Fm-3m Fe3Al(100)/Pnma SrCO3(100) was studied in ML-r2SCAN+rVV10 with HSE06 band edges (remark: this method failed a lab check), where its n-type Schottky barrier equals 2.1 eV.
P63/mmc Co(0001)/C2/m In2Si2O7(110) was studied in ML-r2SCAN+rVV10 with HSE06 band edges (remark: this method failed a lab check), where its n-type Schottky barrier equals 0.8 eV.
Within ML-r2SCAN+rVV10 with HSE06 band edges, C2/m NbSb2(001) on P-3m1 Ba5Nb4O15(0001) (remark: this method failed a lab check) is found to have an n-type Schottky barrier of 0.3 eV.
Fm-3m HoTe(100)/P-4m2 AlGaAs2(100) [zincblende (110)], coincidence cell 3 was studied in ML-r2SCAN+rVV10 with HSE06 band edges (remark: this method failed a lab check; 4f levels left out), where its n-type Schottky barrier equals 0.9 eV.
Within ML-r2SCAN+rVV10 with HSE06 band edges, Fm-3m Ag(100)/F-43m ZnSe(111)B, coincidence cell 3 (remark: this method failed a lab check) is found to have an n-type Schottky barrier of 1.1 eV.
Within ML-r2SCAN+rVV10 with HSE06 band edges, Pm-3m NbRh3(100)/Fm-3m CdO(100) (remark: this method failed a lab check) is found to have an n-type Schottky barrier of -1.1 eV.
Pm-3m ErMg(110) on Cc Cu2SiS3(010) was studied in ML-r2SCAN+rVV10 with HSE06 band edges (remark: this method failed a lab check; 4f levels left out), where its n-type Schottky barrier equals 1.0 eV.
P21/m HfTe3(001)/P42/mnm TiO2(101) was studied in ML-r2SCAN+rVV10 with HSE06 band edges (remark: this method failed a lab check), where its n-type Schottky barrier equals 1.1 eV.